Estimates from a network trained on simulations for real and hypothetical materials

Formula; Symmetry; Theory; Hole mass [m_e]
N7H5O2Cl; P2_1; ML-r2SCAN+rVV10; 12.8
PdZrS2; P2_1/c; ML-r2SCAN+rVV10; 0.68
Fr2KInF6; P1; ML-DFT (r2SCAN); 14.0
NaTlMnI4; I-4; ML-r2SCAN+U+rVV10; 2.22
Cu6ReSiS8; P6_3mc; ML-DFT (r2SCAN); 2.09
ordered K0.5Rb0.5CaZnCl5; P4/m; ML-r2SCAN+rVV10; 4.8
Cs3AgCd2Br8; P-3m1; ML-r2SCAN+rVV10; 2.56
CuTeH4WSe3N; P2_1; ML-r2SCAN+rVV10; 1.49
CsCuPSe4; P-1; ML-r2SCAN+rVV10; 2.82
Cs2KCo(CN)6; C2/c; ML-DFT (r2SCAN); 17.2
K2GeF4; Cmcm; ML-DFT (r2SCAN); 1.62
Li2YRbF6; Fm-3m; ML-DFT (r2SCAN); 5.0